Estimated by a model fitted to DFT

| Formula | Space group | Case | Theory | Result |
|---|---|---|---|---|
| monoclinic HfO2 | P21/c | Mo on Hf's site next to interstitial Be | ML-estimated HSE | binding energy E$_b$ ($\mathrm{Mo_{Hf}}^{+}$ + $\mathrm{Be_{i}}^{2+}$ -> ($\mathrm{Mo_{Hf}}$-$\mathrm{Be_{i}}$)$^{3+}$, > 0 is attractive) -0.33 eV |
| InGaZnO4 | P2/m | Ca on Ga's site next to Zn on Ga's site, an ordered alloy | ML-estimated HSE | binding energy E$_b$ ($\mathrm{Ca_{Ga}}^{0}$ + $\mathrm{Zn_{Ga}}^{0}$ -> ($\mathrm{Ca_{Ga}}$-$\mathrm{Zn_{Ga}}$)$^{0}$, > 0 is attractive) 0.31 eV |
| rutile TiO2 | P42/mnm | As on O's site next to Ga on Ti's site | ML-predicted HSE | binding energy E$_b$ (neutral pair from neutral constituents, > 0 is attractive) 2.2 eV |
| hexagonal La2O3 | P-3m1 | In on La's site next to Y on La's site | estimated HSE | binding energy E$_b$ (E$_F$ at the CBM, > 0 is attractive) -0.06 eV |
| beta-Ga$_2$O$_3$ | C2/m, #12 | defect pair of a Mo atom occupying a Ga lattice site and an interstitial vanadium atom | ML-HSE | binding energy E$_b$ ($\mathrm{Mo_{Ga}}^{2+}$ + $\mathrm{vanadium_{i}}^{2+}$ -> ($\mathrm{Mo_{Ga}}$-$\mathrm{vanadium_{i}}$)$^{4+}$, > 0 is attractive) -1.17 eV |
| 3C-SiC | - | $\mathrm{Ge_{Si}}$-$\mathrm{Sb_{Si}}$ | ML-HSE | binding energy E$_b$ (E$_F$ at midgap, > 0 is attractive) -0.08 eV |
| zincblende boron nitride | - | defect pair of boron-site zinc and nitrogen-site oxygen | surrogate HSE | binding energy E$_b$ ($\mathrm{O_{N}}^{+}$ + $\mathrm{Zn_{B}}^{-}$ -> ($\mathrm{O_{N}}$-$\mathrm{Zn_{B}}$)$^{0}$, > 0 is attractive) 1.86 eV |
| Ge | - | $\mathrm{Be_{i}}$-$\mathrm{O_{i}}$ | ML-estimated HSE | binding energy E$_b$ ($\mathrm{Be_{i}}^{0}$ + $\mathrm{O_{i}}^{0}$ -> ($\mathrm{Be_{i}}$-$\mathrm{O_{i}}$)$^{0}$, > 0 is attractive) 0.67 eV |
| 2H-WSe2 | P63/mmc | C on Se's site next to Sn on W's site | ML-estimated HSE | binding energy E$_b$ (E$_F$ at the CBM, > 0 is attractive) -0.81 eV |
| zinc-blende GaAs | F-43m | S on As's site next to interstitial vanadium (V, which isn't a vacancy) | ML-HSE | binding energy E$_b$ (neutral pair from neutral constituents, > 0 is attractive) 0.45 eV |
| tetragonal SrTiO3 | I4/mcm | F on O's site next to In on Sr's site | ML-HSE | binding energy E$_b$ ($\mathrm{F_{O}}^{+}$ + $\mathrm{In_{Sr}}^{+}$ -> ($\mathrm{F_{O}}$-$\mathrm{In_{Sr}}$)$^{2+}$, > 0 is attractive) -0.05 eV |
| MgO | - | $\mathrm{Ge_{Mg}}$-$\mathrm{N_{i}}$ | surrogate HSE | binding energy E$_b$ ($\mathrm{Ge_{Mg}}^{2+}$ + $\mathrm{N_{i}}^{2+}$ -> ($\mathrm{Ge_{Mg}}$-$\mathrm{N_{i}}$)$^{4+}$, > 0 is attractive) -1.35 eV |
| cuprite (Cu$_2$O) | - | $\mathrm{Zr_{Cu}}$-$\mathrm{Co_{i}}$ | surrogate HSE | binding energy E$_b$ ($\mathrm{Zr_{Cu}}^{+}$ + $\mathrm{Co_{i}}^{0}$ -> ($\mathrm{Zr_{Cu}}$-$\mathrm{Co_{i}}$)$^{+}$, > 0 is attractive) 0.43 eV |
| diamond cubic Si | Fd-3m | Ag on Si's site next to Zn on Si's site | ML-HSE | binding energy E$_b$ ($\mathrm{Ag_{Si}}^{0}$ + $\mathrm{Zn_{Si}}^{0}$ -> ($\mathrm{Ag_{Si}}$-$\mathrm{Zn_{Si}}$)$^{0}$, > 0 is attractive) 1.8 eV |
| β-Si3N4 | P63/m | Hf on Si's site next to a vacancy of N | ML-HSE | binding energy E$_b$ ($\mathrm{Hf_{Si}}^{0}$ + $\mathrm{V_{N}}^{+}$ -> ($\mathrm{Hf_{Si}}$-$\mathrm{V_{N}}$)$^{+}$, > 0 is attractive) 1.27 eV |
| cubic BAs | F-43m | Sc on B's site next to interstitial O | surrogate HSE | binding energy E$_b$ (neutral pair from neutral constituents, > 0 is attractive) 0.46 eV |
| GaN | - | $\mathrm{Li_{Ga}}$-$\mathrm{Te_{N}}$ | ML-estimated HSE | binding energy E$_b$ ($\mathrm{Li_{Ga}}^{0}$ + $\mathrm{Te_{N}}^{2+}$ -> ($\mathrm{Li_{Ga}}$-$\mathrm{Te_{N}}$)$^{2+}$, > 0 is attractive) 3.69 eV |
| CaF$_2$ | Fm$\bar{3}$m, #225 | $\mathrm{Mn_{Ca}}$-$\mathrm{Zn_{Ca}}$ | ML-estimated HSE | binding energy E$_b$ ($\mathrm{Mn_{Ca}}^{2+}$ + $\mathrm{Zn_{Ca}}^{+}$ -> ($\mathrm{Mn_{Ca}}$-$\mathrm{Zn_{Ca}}$)$^{3+}$, > 0 is attractive) -0.33 eV |
| ZnSe | - | $\mathrm{F_{Se}}$-$\mathrm{Ni_{i}}$ | ML-estimated HSE | binding energy E$_b$ ($\mathrm{F_{Se}}^{+}$ + $\mathrm{Ni_{i}}^{0}$ -> ($\mathrm{F_{Se}}$-$\mathrm{Ni_{i}}$)$^{+}$, > 0 is attractive) 0.43 eV |
| zinc-blende InP | F-43m | Si on In's site next to Ta on In's site | ML-HSE | binding energy E$_b$ ($\mathrm{Si_{In}}^{+}$ + $\mathrm{Ta_{In}}^{+}$ -> ($\mathrm{Si_{In}}$-$\mathrm{Ta_{In}}$)$^{2+}$, > 0 is attractive) -0.24 eV |
| ZrSiO$_4$ | I4$_1$/amd, #141 | $\mathrm{Mn_{Zr}}$-$\mathrm{Zn_{Si}}$ | surrogate HSE | binding energy E$_b$ ($\mathrm{Mn_{Zr}}^{2-}$ + $\mathrm{Zn_{Si}}^{2-}$ -> ($\mathrm{Mn_{Zr}}$-$\mathrm{Zn_{Si}}$)$^{4-}$, > 0 is attractive) -1.32 eV |
| AlN | - | $\mathrm{Mn_{Al}}$-$\mathrm{P_{N}}$ | surrogate HSE | binding energy E$_b$ ($\mathrm{Mn_{Al}}^{+}$ + $\mathrm{P_{N}}^{0}$ -> ($\mathrm{Mn_{Al}}$-$\mathrm{P_{N}}$)$^{+}$, > 0 is attractive) 1.07 eV |
| bixbyite In2O3 | Ia-3 | Na on In's site next to interstitial O | estimated HSE | binding energy E$_b$ (neutral pair from neutral constituents, > 0 is attractive) 2.57 eV |
| tungstenite (WS$_2$) | P6$_3$/mmc, #194 | $\mathrm{N_{S}}$-$\mathrm{Si_{W}}$ | ML-estimated HSE | binding energy E$_b$ (E$_F$ at the VBM, > 0 is attractive) 0.09 eV |
| quartz-type GeO$_2$ | - | $\mathrm{Na_{Ge}}$-$\mathrm{N_{i}}$ | ML-estimated HSE | binding energy E$_b$ (neutral pair from neutral constituents, > 0 is attractive) 4.23 eV |
| rhombohedral AlLaO$_3$ | R$\bar{3}$c, #167 | $\mathrm{Nb_{Al}}$-$\mathrm{W_{La}}$ | ML-predicted HSE | binding energy E$_b$ ($\mathrm{Nb_{Al}}^{2+}$ + $\mathrm{W_{La}}^{2+}$ -> ($\mathrm{Nb_{Al}}$-$\mathrm{W_{La}}$)$^{4+}$, > 0 is attractive) -0.19 eV |
| zincblende SiGe | - | $\mathrm{I_{Ge}}$-$\mathrm{Na_{Si}}$, ordered alloy structure | ML-estimated HSE | binding energy E$_b$ ($\mathrm{I_{Ge}}^{3+}$ + $\mathrm{Na_{Si}}^{-}$ -> ($\mathrm{I_{Ge}}$-$\mathrm{Na_{Si}}$)$^{2+}$, > 0 is attractive) 2.25 eV |
| 2H-MoS$_2$ | P6$_3$/mmc, #194 | $\mathrm{O_{S}}$-$\mathrm{Sn_{Mo}}$ | ML-predicted HSE | binding energy E$_b$ (E$_F$ at the CBM, > 0 is attractive) 0.29 eV |
| ceria (CeO2) | Fm-3m | interstitial C next to interstitial C | ML-HSE | binding energy E$_b$ ($\mathrm{C_{i}}^{2+}$ + $\mathrm{C_{i}}^{2+}$ -> ($\mathrm{C_{i}}$-$\mathrm{C_{i}}$)$^{4+}$, > 0 is attractive) 1.17 eV |
| ZnO | - | $\mathrm{Sb_{Zn}}$-$\mathrm{Se_{O}}$ | ML-HSE | binding energy E$_b$ (neutral pair from neutral constituents, > 0 is attractive) 0.17 eV |
| alpha-Al$_2$O$_3$ | R$\bar{3}$c, #167 | $\mathrm{Ca_{Al}}$-$\mathrm{Ta_{Al}}$ | estimated HSE | binding energy E$_b$ ($\mathrm{Ca_{Al}}^{-}$ + $\mathrm{Ta_{Al}}^{0}$ -> ($\mathrm{Ca_{Al}}$-$\mathrm{Ta_{Al}}$)$^{-}$, > 0 is attractive) 0.27 eV |
| quartz (SiO$_2$) | P3$_2$21, #154 | $\mathrm{Li_{Si}}$-$\mathrm{C_{i}}$ | ML-predicted HSE | binding energy E$_b$ ($\mathrm{Li_{Si}}^{2-}$ + $\mathrm{C_{i}}^{+}$ -> ($\mathrm{Li_{Si}}$-$\mathrm{C_{i}}$)$^{-}$, > 0 is attractive) 5.32 eV |